Estimates, from a fitted model

For each compound: ML-estimated energy gap [electron-volts]; ML-estimated formation enthalpy per atom [eV/atom]; ML-estimated temperature of fusion [K]
AgSmS2 = 2.17 -1.5 1502
Co0.95Fe0.05O = 2.82 -1.3 1770
La0.98Zr0.02P3O9 = 7.96 -2.9 1222
Ga0.88Sb1.12Te0.015 = 0.63 -0.18 831
RbK0.9Cl2.76Br0.24 (Fm-3m) = 3.27 -1.8 636
Na3SmSb2 (P-3m1) = 0.71 -0.76 1252
V0.61Fe2.39O4 = 1.32 -1.9 1627
Y2SiB2O8 = 7.26 -3.4 1819
Na0.96Li0.04GaO2 = 4.74 -2.2 1624
Ge0.33S0.2Pb0.8Se0.67 = 0.68 -0.38 881
Na4Ca3Mn4O11 = 2.11 -2.4 1660
Ni0.3Cu0.7NSC (R3m) = 2.71 0.11 784
Ag4PbSe3 (P4/ncc) = 0.60 -0.22 1001
Rb4PbCl6 = 4.30 -1.9 841
CsDy0.05Sm0.95SiS4 = 3.51 -1.7 1410
In0.53Ga0.47Bi0.1As0.9 = 0.45 -0.29 1062
KEu2F6 = 3.69 -3.9 1320
CsCeSbS4 = 1.90 -1.4 1154
ZnO0.94S0.06 = 3.13 -1.8 1988
Tl2Hg2.94Be0.06S4 = 2.02 -0.28 783
Sn0.77Ca0.23Se = 0.76 -0.8 1221
Rb2Sr2Ge2O7 = 4.84 -2.5 1458
C30H16S2.4Se3.6 = 2.54 0.14 531
CN9O = 4.75 0.53 264
Mg0.91Ca0.09O = 7.36 -3.1 2517
Pd0.8Co0.2O (P42/mmc) = 0.96 -0.8 1604
BiO3 = 1.77 -0.72 1095
K2Co2O3 = 1.98 -1.4 1286
Li2PdCl6 = 1.67 -1.2 574
CsPdBr2.4Cl0.6 = 1.86 -1.2 715
Li2ZnSiS4 = 3.96 -1.2 1265
TaDy2ScO7 (Fd-3m) = 4.38 -3.7 2417